Approximate values from a learned model for known or invented materials (not calculations)

tetragonal Ba$_{2}$MgZn$_{3}$Ge$_{4}$ (barium magnesium zinc germanide) [P$\bar{4}$m2]; ML-DFT (r2SCAN); bulk modulus: 57 GPa
CrSb3S8N8H20F24 [P1]; ML-r2SCAN+rVV10; bulk modulus: 19.2 GPa